| Crystal | Symmetry | Functional | Result |
|---|---|---|---|
| ZnSn2O5 | Cmcm, no. 63 | ML-r2SCAN | conduction-band Fröhlich electron–phonon coupling constant 1.37 |
| CaZnGe2N4 | I-4 | ML-r2SCAN | specific heat capacity at constant volume cV (T = 298 K) 0.477 J g⁻¹ K⁻¹ |